Estimates for ideal, clean interfaces

monoclinic La2Si2O7(011) on cubic Li2S(110) was studied in ML-estimated r2SCAN+rVV10, where its separation work equals 0.94 J m⁻².
monoclinic HfO2(10-1) on tetragonal AgLaOS(001) was studied in ML-estimated r2SCAN+rVV10, where its separation work equals 0.89 J m⁻².
Within ML-estimated r2SCAN+rVV10, monoclinic LaTaO4(100) on ReO3-type ScF3(110) is found to have a separation work of 1 J m⁻².
Within ML-estimated r2SCAN+rVV10, K(110) on BaF2(111) (fluorite structure) (remark: this method failed a lab check: a work of adhesion's change between two substrates) is found to have an ideal work of separation (W_sep) of 0.3 J m⁻².
V(110) on Mo2C(111) (ζ-Fe2N structure) was studied in ML-estimated r2SCAN+rVV10 (remark: this method has passed no lab check, and failed one on pairs that react), where its ideal work of separation (W_sep) equals 4.72 J m⁻².
Within ML-estimated r2SCAN+rVV10, Fm-3m Pt(111) on P42/mnm ZnF2(100) (remark: this method failed a lab check: work of separation) is found to have a separation work of 0.54 J m⁻².
Within ML-estimated r2SCAN+rVV10, cubic TaN(100) on rhombohedral Bi2Te3(0001) (remark: this method failed a lab check: work of separation) is found to have a separation work of 0.94 J m⁻².
Within ML-estimated r2SCAN+rVV10, cubic SrS(100) on chalcopyrite CuInTe2(110) is found to have a separation work of 0.42 J m⁻².
Within ML-estimated r2SCAN+rVV10, cubic CoSi2(111) on hexagonal V2AlC(0001) is found to have a separation work of 4.51 J m⁻².
P-3m1 SnSe2(0001) on Pnma BaCO3(100) was studied in ML-estimated r2SCAN+rVV10, where its separation work equals 0.25 J m⁻².
tetragonal MgH2(110) on tetragonal RbN3(101) was studied in ML-estimated r2SCAN+rVV10, where its separation work equals 0.5 J m⁻².
I4/mmm Y2BiO2(101) on P41212 TeO2(100) was studied in ML-estimated r2SCAN+rVV10 (remark: this method failed a lab check: work of separation), where its separation work equals 1.4 J m⁻².
body-centered cubic Ta(100) on orthorhombic Ba2ZnAs2(010) was studied in ML-estimated r2SCAN+rVV10 (remark: this method failed a lab check: work of separation), where its separation work equals 1.98 J m⁻².
Within ML-estimated r2SCAN+rVV10, calcium ferrite-type SrIn2O4(101) on hexagonal GaN(10-10) is found to have a separation work of 1.6 J m⁻².
Within ML-estimated r2SCAN+rVV10, cubic ScB12(100) on tetragonal TiAl3(001) is found to have a separation work of 4.26 J m⁻².
Within ML-estimated r2SCAN+rVV10, hexagonal NbN(10-12) on hexagonal YCuO2(11-20) (remark: this method failed a lab check: work of separation) is found to have a separation work of 2.28 J m⁻².
Within ML-estimated r2SCAN+rVV10, tetragonal MnAl(001) on full-Heusler Co2MnAl(100) is found to have a separation work of 5.44 J m⁻².
F-43m CdS(111)B on F-43m CdSe(111)A was studied in ML-estimated r2SCAN+rVV10, where its separation work equals 1.67 J m⁻².
hexagonal Zn(0001) on cubic ScPtSb(110) was studied in ML-estimated r2SCAN+rVV10 (remark: this method failed a lab check: work of separation), where its separation work equals 1.54 J m⁻².
hexagonal NbN(10-11) on rhombohedral GeSb2Te4(0001) was studied in ML-estimated r2SCAN+rVV10 (remark: this method failed a lab check: work of separation), where its separation work equals 1.8 J m⁻².
CrSi2-type NbGe2(0001) on cubic SrCl2(111) was studied in ML-estimated r2SCAN+rVV10 (remark: this method failed a lab check: work of separation), where its separation work equals 1.05 J m⁻².
Sr(001)/B-ended TaB2(0001) was studied in ML-estimated r2SCAN+rVV10 (remark: this method has passed no lab check, and failed one on pairs that react), where its ideal work of separation (W_sep) equals 2.36 J m⁻².
F-43m YNiBi(110) on I4mm BaSrTi2O6(100) [perovskite (110)] was studied in ML-estimated r2SCAN+rVV10, where its separation work equals 1.4 J m⁻².
Fm-3m La(111) on P4/mmm TaRu(101) was studied in ML-estimated r2SCAN+rVV10, where its separation work equals 3 J m⁻².